1. non-crystalline GeSbTeSe (atomic ratio Ge:Sb:Te:Se = 18:19:50:13): ML-r2SCAN+rVV10 (remark: a learned potential made the glass) mass density 5.47 g/cm³